Predictions of a model fitted to DFT for real and hypothetical materials (not calculations).

non-crystalline La2O3–Al2O3–PbO (49.1 mol% La2O3, 36.1 mol% Al2O3, 14.8 mol% PbO) / ML-r²SCAN+rVV10 (remark: a learned potential made the glass) / formation energy -3.38 eV/atom